{"formula": "interface of Al0.625Ga0.375As0.125P0.875 with InP, coherently strained to (001)-oriented InP", "xc": "ML-HSE06+SOC", "remark": "this method failed a lab check", "valence-band edge of Al0.625Ga0.375As0.125P0.875 above that of InP [eV]": 0.12}
{"formula": "interface of Ge1−xSnx (x = 0.03125) with Si0.625Ge0.34375Sn0.03125, coherently strained to (001)-oriented Si0.25Ge0.75", "xc": "ML-HSE06+SOC", "remark": "this method failed a lab check", "valence-band edge of Ge0.96875Sn0.03125 above that of Si0.625Ge0.34375Sn0.03125 [eV]": 0.54}
{"formula": "interface of AlxGa1−xN (x = 0.125) with Mg0.25Cd0.125Zn0.625O, coherently strained to (10−10)-oriented ZnO", "xc": "ML-HSE06+SOC", "remark": "this method failed a lab check", "valence-band edge of Al0.125Ga0.875N above that of Mg0.25Cd0.125Zn0.625O [eV]": 0.13}
{"formula": "interface of AlAs1−xPx (x = 0.6875) with In0.625Ga0.375As0.375P0.625, coherently strained to (001)-oriented InP", "xc": "ML-HSE06+SOC", "remark": "this method failed a lab check", "valence-band edge of AlAs0.3125P0.6875 above that of In0.625Ga0.375As0.375P0.625 [eV]": -0.31}
{"formula": "interface of Si with Si0.71875Ge0.15625Sn0.125, coherently strained to (001)-oriented Ge", "xc": "ML-HSE06+SOC", "remark": "this method failed a lab check", "valence-band edge of Si above that of Si0.71875Ge0.15625Sn0.125 [eV]": -0.18}
{"formula": "In0.0625Al0.5625Ga0.375As/AlAs0.125P0.875 on GaAs(001)", "xc": "ML-HSE06+SOC", "remark": "this method failed a lab check", "valence-band edge of In0.0625Al0.5625Ga0.375As above that of AlAs0.125P0.875 [eV]": 0.58}
{"formula": "interface of GaSb with CdTe, coherently strained to (110)-oriented MgTe", "xc": "ML-HSE06+SOC", "remark": "this method failed a lab check", "valence-band edge of GaSb above that of CdTe [eV]": 0.78}
{"formula": "GaAs0.5625Sb0.4375/Hg0.3125Zn0.6875Se on GaAs(001)", "xc": "ML-HSE06+SOC", "remark": "this method failed a lab check", "valence-band edge of GaAs0.5625Sb0.4375 above that of Hg0.3125Zn0.6875Se [eV]": 1.04}